a-TaO₁.₅₂N₀.₆₅ in contact with ML tungsten diselenide was studied in ML-r2SCAN with hybrid band edges (remark: a learned potential made the glass; this method failed a lab check), where its E_c(Ta₁O₁.₅₂N₀.₆₅) - E_c(WSe₂) equals -0.05 eV.
AsCrS₃ (Pnma) was studied in ML-r2SCAN+rVV10 and PBEsol+U, where its high-frequency dielectric constant equals 11.6.
Within ML-r2SCAN+rVV10, CdCl₆Cs₂ (R3̄) is found to have a formation enthalpy of -1.59 eV per atom.
Within ML-r²SCAN, the Ca₃NiO₆Pt(112̄0) surface (R3̄c) is found to have an ionization potential (IP) of 3.41 eV.
Within ML-r2SCAN+rVV10 with HSE06 band edges, a marcasite-type copper diselenide (010)/monoclinic Al₂Ge₂O₇(111̄) Schottky contact (remark: this method failed a lab check) is found to have a Schottky barrier to the conduction band of 2.10 eV.
the SeSn(010) surface (Cmc2₁) was studied in ML-r²SCAN, where its ionization potential (IP) equals 4.65 eV.
Be₂CoSb₂Te₆ (P3̄m1) was studied in ML-r2SCAN+rVV10, where its predicted band gap equals 0.00 eV.
A V_N⁰ center in InN₃Pa₃Sb₃ (Cmc2₁) (N-rich) was studied in ML-r²SCAN, where its defect formation energy equals 3.87 eV.
Within ML-r²SCAN, La12Cu3Os3Rh3SeI8 (P-3m1) is found to have a K_0 of 38.0 GPa.
Cr₂Fe₃O₈Zn (Cmcm) was studied in ML-r2SCAN+U (remark: without LO-TO splitting), where its highest-frequency Γ mode without LO–TO splitting equals 680 cm^-1.
Ba₃O₁₂P₂Ra₃ (Pbcn) was studied in ML-r²SCAN, where its electron effective mass m* equals 1.56 mₑ.
Within ML-r²SCAN, Al₃Ni₇ (C2/m) is found to have a K_0 of 199 GPa.
Fd-3m C(100) on F-43m CdTe(111)B was studied in ML-r2SCAN+rVV10 (remark: this method failed a lab check), where its work of separation W_sep equals 1.45 J m⁻².
Within ML-r2SCAN+rVV10 with HSE06 band edges, the cubic cadmium sulfide (110)/zinc-blende beryllium telluride (100) interface, fit 2 is found to have an E_v(CdS) - E_v(BeTe) of -1.43 eV.
Within ML-r²SCAN, the Er₃Ge₂Sc₃Se₄(101̄4) surface (R3̄m) is found to have a work function φ of 3.34 eV.
Within ML-r²SCAN, Cu₄Hf₆Nb₂RhZn₃ (I4/mmm) is found to have a K_0 of 144 GPa.